Surrogate-model predictions

ML-predicted r²SCAN+rVV10 predicts that Cmce CoGe2(111) on F-43m AlAs(110) (remark: this method failed a lab check: work of separation) has an ideal work of separation (W$_{sep}$) of 1.21 J m⁻².
ML-predicted r²SCAN+rVV10 gives cubic tantalum carbide (100)/tetragonal Mn$_{2}$Au(001) an ideal work of separation (W$_{sep}$) of 3.92 J m⁻².
ML-predicted r²SCAN+rVV10 predicts that oP$_{10}$-CrB$_{4}$(001)/orthorhombic Te$_{2}$SO$_{7}$(110) (remark: this method failed a lab check: work of separation) has an ideal work of separation (W$_{sep}$) of 1.8 J m⁻².
ML-predicted r²SCAN+rVV10 predicts that hexagonal nickel antimonide (0001)/monoclinic Ni$_{3}$Sn$_{4}$(100) has an ideal work of separation (W$_{sep}$) of 2.87 J m⁻².
ML-predicted r²SCAN+rVV10 gives orthorhombic molybdenum diphosphide (010)/tetragonal strontium molybdate (101) (remark: this method failed a lab check: work of separation) an ideal work of separation (W$_{sep}$) of 0.35 J m⁻².
ML-predicted r²SCAN+rVV10 predicts that tetragonal copper gallium sulfide (101)/tetragonal AlInP$_{2}$(100) [zincblende (110)] has an ideal work of separation (W$_{sep}$) of 1.18 J m⁻².
ML-predicted r²SCAN+rVV10 gives hexagonal Ti$_{2}$AlC(0001)/marcasite-type osmium diantimonide (110) (remark: this method failed a lab check: work of separation) an ideal work of separation (W$_{sep}$) of 3 J m⁻².
ML-predicted r²SCAN+rVV10 predicts that cubic HoTl(111)/fcc palladium(100) has an ideal work of separation (W$_{sep}$) of 3.94 J m⁻².
ML-predicted r²SCAN+rVV10 predicts that palmierite-type barium orthovanadate (0001)/trigonal calcium iodide (0001) has an ideal work of separation (W$_{sep}$) of 0.2 J m⁻².
ML-predicted r²SCAN+rVV10 predicts that lead(001) in contact with Si-terminated X1 oxyorthosilicate-type lanthanum oxyorthosilicate (010) (remark: this method failed a lab check: a work of adhesion's change between two substrates) has a separation work of 0.41 J m⁻².
ML-predicted r²SCAN+rVV10 predicts that P6222 NbGe2(10-11) on P6/mmm YCu5(11-21) has an ideal work of separation (W$_{sep}$) of 2.92 J m⁻².
ML-predicted r²SCAN+rVV10 predicts that cubic lanthanum antimonide (100)/hexagonal rhenium(0001) has an ideal work of separation (W$_{sep}$) of 2.39 J m⁻².
ML-predicted r²SCAN+rVV10 gives hexagonal molybdenum mononitride (11$\bar{2}$0)/hexagonal rhenium(10$\bar{1}$1) an ideal work of separation (W$_{sep}$) of 5.12 J m⁻².
ML-predicted r²SCAN+rVV10 predicts that orthorhombic SrSn(111)/hexagonal titanium(0001) has an ideal work of separation (W$_{sep}$) of 2.18 J m⁻².
ML-predicted r²SCAN+rVV10 predicts that cubic scandium trialuminide (111)/cubic lithium sulfide (110) (remark: this method failed a lab check: work of separation) has an ideal work of separation (W$_{sep}$) of 0.72 J m⁻².
ML-predicted r²SCAN+rVV10 gives tetragonal tantalum dioxide (101)/trigonal MgBe$_{2}$N$_{2}$(0001) (remark: this method failed a lab check: work of separation) an ideal work of separation (W$_{sep}$) of 1.31 J m⁻².